Output of a DFT surrogate for materials that may not exist (not first-principles results).

Calculations on diffusion of interstitial Al in KAlBi [P2_1/c] (ion charge: 3, path: the easiest) with ML-r²SCAN on a learned potential's paths yield a migration barrier of 0.5 eV.

Calculations on Mn2SiO5 [Pbam] with ML-HSE06 yield a predicted band gap of 3.0 eV.